## MgCoVP2O8F2 (space group #1)
ML-r2SCAN+U shifted to the HSE06 gap results
refractive index extrapolated to infinite wavelength: 1.82

## ScBiO3 (space group Pnma)
ML-r2SCAN shifted to the HSE06 gap+SOC results
refractive index extrapolated to infinite wavelength: 2.39

## Fe8H16CuF6N4O4V (space group P2/c)
ML-r2SCAN+rVV10 shifted to the HSE06 gap results
refractive index extrapolated to infinite wavelength: 1.84

## potassium magnesium rhodium fluoride KMgRhF6 (space group #74)
ML-r2SCAN shifted to the HSE06 gap results
refractive index extrapolated to infinite wavelength: 1.529